Estimates for ideal, clean interfaces

According to surrogate r²SCAN+rVV10, the TiRu(110)/Mo₂GaC(10-10) interface has a work of separation W_sep of 3.44 J/m2. According to surrogate r²SCAN+rVV10, I4/mcm Ni2B(101) on Amm2 BaTiO3(100) (remark: this method failed a lab check: work of separation) has a work of separation W_sep of 1.96 J/m2. According to surrogate r²SCAN+rVV10, the YCuS₂(100)/RbLaO₂(10-14) interface has a work of separation W_sep of 0.5 J/m2. At the surrogate r²SCAN+rVV10 level, Os(0001) on Ta2B(101) (CuAl2 structure) (remark: this method has passed no lab check, and failed one on pairs that react) shows a work of separation W_sep of 5.32 J/m2. At the surrogate r²SCAN+rVV10 level, P63/mmc YCuO2(11-20) on Cmc21 BaZnF4(010) shows a work of separation W_sep of 0.8 J/m2. At the surrogate r²SCAN+rVV10 level, the Nb₃Pt(111)/K₂SnCl₆(111) interface (remark: this method failed a lab check: work of separation) shows a work of separation W_sep of 1.82 J/m2. According to surrogate r²SCAN+rVV10, the Y₂BiO₂(001)/Ti₅Si₃(10-10) interface has a work of separation W_sep of 2.52 J/m2. According to surrogate r²SCAN+rVV10, the Ge(110)/Mg₂Sn(111) interface has a work of separation W_sep of 1.09 J/m2. At the surrogate r²SCAN+rVV10 level, Pm-3m TbHg(110) on Pmmn Cu3Sn(100) shows a work of separation W_sep of 2.17 J/m2. According to surrogate r²SCAN+rVV10, the AuSn(0001)/tetragonal GeO₂(100) interface (remark: this method failed a lab check: work of separation) has a work of separation W_sep of 0.52 J/m2. At the surrogate r²SCAN+rVV10 level, RuAl(110) on Ta3N5(011) (pseudobrookite structure) (remark: this method failed its lab check) shows a work of separation W_sep of 2.04 J/m2. According to surrogate r²SCAN+rVV10, R-3m PdCoO2(0001) on I4/mcm Mo5Si3(100) has a work of separation W_sep of 5.32 J/m2. At the surrogate r²SCAN+rVV10 level, the Sr₂Sn(100)/GaBO₃(10-14) interface shows a work of separation W_sep of 1.04 J/m2. At the surrogate r²SCAN+rVV10 level, the ZrSi(010)/ZrCoBi(100) interface (remark: this method failed a lab check: work of separation) shows a work of separation W_sep of 2.69 J/m2. At the surrogate r²SCAN+rVV10 level, W(110) on anti-CdI2-structured Nb₂C(01−12) (remark: this method has passed no lab check, and failed one on pairs that react) shows a work of separation W_sep of 4.2 J/m2. At the surrogate r²SCAN+rVV10 level, the HfSi(210)/GdScO₃(110) interface (remark: this method failed a lab check: work of separation) shows a work of separation W_sep of 1.67 J/m2. According to surrogate r²SCAN+rVV10, the Pd₃Te₂(021)/Cu(111) interface has a work of separation W_sep of 2.13 J/m2. According to surrogate r²SCAN+rVV10, the Sr₂Ru₃O₁₀(100)/In(101) interface has a work of separation W_sep of 1.68 J/m2. At the surrogate r²SCAN+rVV10 level, the CaCN₂(01-12)/CsBr(110) interface shows a work of separation W_sep of 0.31 J/m2. At the surrogate r²SCAN+rVV10 level, P63/mmc Os(0001) on Pm-3m TiRu(110) shows a work of separation W_sep of 5.53 J/m2. According to surrogate r²SCAN+rVV10, Bi(0001) on Mo5Si3(101) (W5Si3 structure) (remark: this method has passed no lab check, and failed one on pairs that react) has a work of separation W_sep of 1.75 J/m2. At the surrogate r²SCAN+rVV10 level, the ScPd₃(100)/Cu₃TaSe₄(100) interface (remark: this method failed a lab check: work of separation) shows a work of separation W_sep of 1.48 J/m2. According to surrogate r²SCAN+rVV10, Fm-3m AcH2(110) on Pm-3m SrTl(100) has a work of separation W_sep of 1.25 J/m2. At the surrogate r²SCAN+rVV10 level, the Ni₃S₂(10-11)/CuAu₃(111) interface shows a work of separation W_sep of 1.45 J/m2.